Estimates from a network trained on simulations for known or invented materials (not first-principles results)

glassy Sn0.44Zn0.37Ge0.19O1.63
functional: ML-r2SCAN+rVV10
remark: a learned potential made the glass
density (d): 5.90 g/cm^3

amorphous Ge30Sb24Se46
functional: ML-r2SCAN+rVV10
remark: a learned potential made the glass
density (d): 5.07 g/cm^3

glassy As0.21Sb0.23Te0.56
functional: ML-r2SCAN+rVV10
remark: a learned potential made the glass
density (d): 5.68 g/cm^3

melt-quenched amorphous Co0.94Ta0.06
functional: ML-r²SCAN
remark: a learned potential made the glass
density (d): 9.73 g/cm^3

melt-quenched amorphous Fe0.6W0.22P0.18
functional: ML-r²SCAN
remark: a learned potential made the glass
density (d): 10.46 g/cm^3

amorphous As40Ge23S27Se10
functional: ML-r2SCAN+rVV10
remark: a learned potential made the glass
density (d): 4.02 g/cm^3

amorphous Al67Ti21Zr12 oxide
functional: ML-r2SCAN+rVV10
remark: a learned potential made the glass
density (d): 3.70 g/cm^3

glassy Fe0.52Co0.05Si0.14P0.29
functional: ML-r²SCAN
remark: a learned potential made the glass
density (d): 6.33 g/cm^3